Compound & Functional & Remark & Interfacial work of separation [J m-2] \\
\hline
Mo(110) on V2C(111) (ζ-Fe2N structure) & ML-r²SCAN+rVV10 & this method failed a lab check & 4.48 \\